Estimates, from a fitted model

For each compound: ML-estimated formation enthalpy [eV atom⁻¹]; ML-estimated Young's modulus [gigapascals]; ML-estimated volume per atom [Å³ per atom]; ML-estimated bulk modulus K [GPa]; ML-estimated thermal conductivity [W/(m K)]
CsAgTe | -0.74 32 36.7 22 0.75
ErBrO | -3.28 67 20.0 45 3.73
Rb2Se3S10 | -0.36 18 27.1 13 0.99
CuAgCl3 | -0.73 22 21.5 26 0.60
LiMgPH12O10 | -1.55 42 8.68 32 1.12
Te3Ir | -0.33 130 24.8 90 6.0
CeC | -0.47 100 18.91 90 10.6
YbMo2 | 0.00 120 19.04 150 19.9